ML estimates for possibly hypothetical materials (not first-principles results).

| compound | symmetry | theory | remark | highest zone-center phonon frequency [cm⁻¹] |
|---|---|---|---|---|
| Eu5Re2O12 | C2/m | ML-PBEsol+U | without LO-TO splitting | 773 |